Properties predicted by machine learning for materials that may not exist.

We ran ML-r2SCAN with HSE06 band edges on Sc in an interstitial position in MgCN<sub>2</sub> (R-3m) (under the most favorable growth conditions for the defect) (remark: further charges may be stable) and found that its formation energy with Fermi level in mid gap is 5.95 eV.
When Pu substituting for Ag in AgCu<sub>2</sub>PS<sub>4</sub> (Pccn) (under the most favorable growth conditions for the defect) is calculated with ML-r2SCAN with HSE06 band edges (remark: further charges may be stable), the formation energy with Fermi level in mid gap is 2.20 eV.
When the Na vacancy in Na<sub>4</sub>SrP<sub>2</sub> (sodium strontium phosphide) (R-3m) (under the most favorable growth conditions for the defect) is calculated with ML-r2SCAN with HSE06 band edges (remark: further charges may be stable), the formation energy with Fermi level in mid gap is 0.41 eV.
When Cu substituting for Cd in MgCdSe<sub>2</sub> (magnesium cadmium selenide) (P-4m2) is calculated with an ML model of the study of a defect (r2SCAN+rVV10, against HSE06's band edges, with one trapped carrier's self-interaction removed) (remark: further charges may be stable), the defect's formation energy in mid-gap, under the growth that favours it is 0.58 eV.
We ran ML-r2SCAN with HSE06 band edges on a Ni antisite on the Bi site in BiNiTaO<sub>5</sub> (bismuth nickel tantalum oxide) (P2<sub>1</sub>/c) (under the most favorable growth conditions for the defect) (remark: further charges may be stable) and found that its formation energy with Fermi level in mid gap is 1.26 eV.
When H in an interstitial position in GeF<sub>2</sub> (C2/c) is calculated with an ML model of the study of a defect (r2SCAN+rVV10, against HSE06's band edges) (remark: further charges may be stable), the defect's formation energy in mid-gap, under the growth that favours it is 1.68 eV.
When Pd vacancy in Hf2RuPdBi2 (I-42d) (in the growth that favours it most) is calculated with ML-r2SCAN with HSE06 band edges (remark: further charges may be stable), the formation energy with Fermi level in mid gap is 1.13 eV.
When Ti substituting for C in BeAl<sub>2</sub>C<sub>2</sub> (beryllium aluminum carbide) (P-4) is calculated with an ML model of the study of a defect (r2SCAN+rVV10, against HSE06's band edges) (remark: further charges may be stable), the defect's formation energy in mid-gap, under the growth that favours it is 5.03 eV.
We ran an ML model of the study of a defect (r2SCAN, against HSE06's band edges) on As substituting for O in K<sub>2</sub>Al<sub>2</sub>Se<sub>3</sub>O (C2) (remark: further charges may be stable) and found that its defect's formation energy in mid-gap, under the growth that favours it is 1.68 eV.
We ran ML-r2SCAN with HSE06 band edges on In substituting for Sn in Sn<sub>2</sub>O(SO<sub>4</sub>) (P-42<sub>1</sub>c) (under the most favorable growth conditions for the defect) (remark: further charges may be stable) and found that its formation energy with Fermi level in mid gap is 0.94 eV.
We ran ML-r2SCAN with HSE06 band edges on the Si vacancy in Sn<sub>5</sub>SiHf<sub>4</sub>O<sub>15</sub> (Cmm2) (under the most favorable growth conditions for the defect) (remark: further charges may be stable) and found that its formation energy with Fermi level in mid gap is 2.73 eV.
When H in an interstitial position in beta-RbNdMo<sub>2</sub>O<sub>8</sub> (under the most favorable growth conditions for the defect) is calculated with ML-r2SCAN with HSE06 band edges (remark: further charges may be stable), the formation energy with Fermi level in mid gap is 0.24 eV.
We ran ML-r2SCAN with HSE06 band edges on F substituting for Se in Zn<sub>4</sub>Se<sub>3</sub>S (R3m) (under the most favorable growth conditions for the defect) (remark: further charges may be stable) and found that its formation energy with Fermi level in mid gap is 1.03 eV.
When P in an interstitial position in Ti<sub>2</sub>Sn<sub>3</sub>Pb<sub>5</sub>O<sub>20</sub> (titanium tin lead oxide) (Cmmm) is calculated with an ML model of the study of a defect (r2SCAN, against HSE06's band edges) (remark: further charges may be stable), the defect's formation energy in mid-gap, under the growth that favours it is 0.50 eV.
When Se on Mg's site in MgScAlSe4 (Pnma) (in the growth that favours it most) is calculated with ML-r2SCAN with HSE06 band edges (remark: further charges may be stable), the formation energy with Fermi level in mid gap is 1.25 eV.
We ran an ML model of the study of a defect (r2SCAN+rVV10, against HSE06's band edges) on B substituting for Cd in Cd<sub>2</sub>ZnSe<sub>3</sub> (cadmium zinc selenide) (Cc) (remark: further charges may be stable) and found that its defect's formation energy in mid-gap, under the growth that favours it is 1.13 eV.
We ran an ML model of the study of a defect (r2SCAN+rVV10, against HSE06's band edges) on Mg substituting for Cu in Cu<sub>2</sub>Ga<sub>2</sub>Te<sub>3</sub>S (C2) (remark: further charges may be stable) and found that its defect's formation energy in mid-gap, under the growth that favours it is 1.11 eV.
We ran ML-r2SCAN+rVV10 with HSE06 band edges on Li substituting for Cd in CdAl<sub>4</sub>P<sub>4</sub>Te (R3m) (under the most favorable growth conditions for the defect) (remark: further charges may be stable) and found that its formation energy with Fermi level in mid gap is -0.09 eV.
We ran ML-r2SCAN+rVV10 with HSE06 band edges on the P vacancy in Sr<sub>3</sub>AsP (P2<sub>1</sub>/c) (under the most favorable growth conditions for the defect) (remark: further charges may be stable) and found that its formation energy with Fermi level in mid gap is 0.63 eV.
When an As antisite on the Se site in AgIn<sub>2</sub>AsSe<sub>2</sub> (I-4m2) (under the most favorable growth conditions for the defect) is calculated with ML-r2SCAN with HSE06 band edges (remark: further charges may be stable), the formation energy with Fermi level in mid gap is 0.73 eV.
We ran an ML model of the study of a defect (r2SCAN, against HSE06's band edges, with one trapped carrier's self-interaction removed) on Fe in an interstitial position in hafnon (HfSiO<sub>4</sub>) (remark: further charges may be stable) and found that its defect's formation energy in mid-gap, under the growth that favours it is 3.68 eV.
We ran ML-r2SCAN with HSE06 band edges on a Be antisite on the Al site in La<sub>3</sub>BeAl<sub>4</sub>Rh<sub>3</sub>Se<sub>16</sub> (P6<sub>3</sub>) (under the most favorable growth conditions for the defect) (remark: further charges may be stable) and found that its formation energy with Fermi level in mid gap is 0.17 eV.
We ran ML-r2SCAN with HSE06 band edges on F vacancy in FeF2 (Fm-3m) (in the growth that favours it most) (remark: further charges may be stable) and found that its formation energy with Fermi level in mid gap is 1.56 eV.
When interstitial Li in LiAlSe2 (Pna21) (in the growth that favours it most) is calculated with ML-r2SCAN with HSE06 band edges (remark: further charges may be stable), the formation energy with Fermi level in mid gap is 0.24 eV.
We ran an ML model of the study of a defect (r2SCAN+rVV10, against HSE06's band edges) on Al in an interstitial position in BiSb<sub>7</sub>Te<sub>12</sub> (C2/m) (remark: further charges may be stable) and found that its defect's formation energy in mid-gap, under the growth that favours it is 1.70 eV.
We ran ML-r2SCAN with HSE06 band edges on F substituting for S in Na<sub>2</sub>Y<sub>2</sub>HfS<sub>6</sub> (sodium yttrium hafnium sulfide) (C2/m) (under the most favorable growth conditions for the defect) (remark: further charges may be stable) and found that its formation energy with Fermi level in mid gap is -0.03 eV.
We ran ML-r2SCAN with HSE06 band edges on Ni substituting for Ta in weberite-type Y<sub>3</sub>TaO<sub>7</sub> (C222<sub>1</sub>) (under the most favorable growth conditions for the defect) (remark: further charges may be stable) and found that its formation energy with Fermi level in mid gap is -0.01 eV.
We ran an ML model of the study of a defect (r2SCAN, against HSE06's band edges) on O on Cl's site in Pr2NHCl2 (Ibam) (remark: further charges may be stable) and found that its defect's formation energy in mid-gap, under the growth that favours it is 1.93 eV.
We ran an ML model of the study of a defect (r2SCAN, against HSE06's band edges) on a Ge antisite on the As site in Sr<sub>2</sub>Ge<sub>2</sub>As<sub>3</sub>P (C2) (remark: further charges may be stable) and found that its defect's formation energy in mid-gap, under the growth that favours it is 0.96 eV.
When O vacancy in BiGaSeO2 (P21/m) (in the growth that favours it most) is calculated with ML-r2SCAN+rVV10 with HSE06 band edges (remark: further charges may be stable), the formation energy with Fermi level in mid gap is 0.81 eV.
We ran ML-r2SCAN with HSE06 band edges on Sb substituting for Si in Os<sub>2</sub>Si<sub>3</sub> (osmium silicide) (Pbcn) (under the most favorable growth conditions for the defect) (remark: further charges may be stable) and found that its formation energy with Fermi level in mid gap is 1.04 eV.
When H in an interstitial position in Hg<sub>4</sub>SeS<sub>3</sub> (Pmn2<sub>1</sub>) is calculated with an ML model of the study of a defect (r2SCAN+rVV10, against HSE06's band edges) (remark: further charges may be stable), the defect's formation energy in mid-gap, under the growth that favours it is 0.39 eV.